{"compound": "Ca3SbN", "space_group": "P63/mmc, no. 194", "system": "(10-11) surface plane, from the bulk band edges", "method": "ML-r²SCAN+rVV10", "ionization potential [eV]": 2.62}
{"compound": "NaCuF3", "space_group": "Cmcm", "system": "(130) surface, from the bulk band edges", "method": "ML-HSE06", "ionization potential [eV]": 7.33}
{"compound": "orthorhombic BiTaO4", "system": "(010) surface plane, from the bulk band edges", "method": "ML-r2SCAN", "ionization potential [eV]": 5.34}
{"compound": "BiRuAsO6", "space_group": "P-31c, no. 163", "system": "(10-12) surface plane, from the bulk band edges", "method": "ML-r2SCAN", "ionization potential [eV]": 5.56}
{"compound": "Si2SnGeSe8", "space_group": "C2/m, no. 12", "system": "(001) surface plane, from the bulk band edges", "method": "ML-r2SCAN", "ionization potential [eV]": 5.86}
{"compound": "MgNiSnO4", "space_group": "Imma", "system": "(110) surface, from the bulk band edges", "method": "ML-r²SCAN+U", "ionization potential [eV]": 5.63}
{"compound": "YNbS4", "space_group": "C2/c, no. 15", "system": "(11-1) surface plane, from the bulk band edges", "method": "ML-HSE06", "ionization potential [eV]": 6.50}
{"compound": "LaRhSe", "space_group": "P213, no. 198", "system": "(100) surface plane, from the bulk band edges", "method": "ML-r²SCAN+rVV10", "ionization potential [eV]": 3.66}
{"compound": "MnGa2MoO6", "space_group": "C2/c", "system": "(311) surface, from the bulk band edges", "method": "ML-r²SCAN+U", "ionization potential [eV]": 5.80}
{"compound": "Bi2Ge2O7", "space_group": "C2/m, no. 12", "system": "(010) surface plane, from the bulk band edges", "method": "ML-r2SCAN", "ionization potential [eV]": 5.64}
{"compound": "BeCdSn2P4", "space_group": "I-4, no. 82", "system": "(001) surface plane, from the bulk band edges", "method": "ML-HSE06", "ionization potential [eV]": 5.41}
{"compound": "CoNbO4", "space_group": "P2, no. 3", "system": "(012) surface plane, from the bulk band edges", "method": "ML-HSE06", "ionization potential [eV]": 8.51}
{"compound": "C12H14O6", "space_group": "P21/c", "system": "(001) surface, from the bulk band edges", "method": "ML-r2SCAN", "ionization potential [eV]": 5.81}
{"compound": "FeTaO4", "space_group": "C2221", "system": "(501) surface, from the bulk band edges", "method": "ML-r2SCAN", "ionization potential [eV]": 7.54}
{"compound": "Sr6Y2Al4O15", "space_group": "P2/c, no. 13", "system": "(10-1) surface plane, from the bulk band edges", "method": "ML-r2SCAN", "ionization potential [eV]": 5.16}
{"compound": "C10H24AlNO", "space_group": "P-1", "system": "(131) surface, from the bulk band edges", "method": "ML-HSE06", "ionization potential [eV]": 5.67}
{"compound": "Sr2VN3", "space_group": "C2/c, no. 15", "system": "(001) surface plane, from the bulk band edges", "method": "ML-r2SCAN", "ionization potential [eV]": 4.15}
{"compound": "Mg3VS4", "space_group": "P2/c", "system": "(10-1) surface, from the bulk band edges", "method": "ML-r²SCAN+U", "ionization potential [eV]": 4.41}
{"compound": "BaCo2(P2O7)F2", "space_group": "Pmmn, no. 59", "system": "(100) surface plane, from the bulk band edges", "method": "ML-HSE06", "ionization potential [eV]": 7.05}
{"compound": "CuBeAlTe3", "space_group": "Cm, no. 8", "system": "(010) surface plane, from the bulk band edges", "method": "ML-r²SCAN+rVV10", "ionization potential [eV]": 4.76}
{"compound": "C10H4N2S4", "space_group": "P21/c, no. 14", "system": "(110) surface plane, from the bulk band edges", "method": "ML-HSE06", "ionization potential [eV]": 5.98}
{"compound": "CuCoHfS4", "space_group": "P31m, no. 157", "system": "(11-20) surface plane, from the bulk band edges", "method": "ML-HSE06", "ionization potential [eV]": 6.01}
{"compound": "Al(NO3)2F", "space_group": "Cm", "system": "(20-3) surface, from the bulk band edges", "method": "ML-r²SCAN+rVV10", "ionization potential [eV]": 8.75}
{"compound": "Cd2FeSbO6", "space_group": "P21/c, no. 14", "system": "(10-1) surface plane, from the bulk band edges", "method": "ML-HSE06", "ionization potential [eV]": 7.44}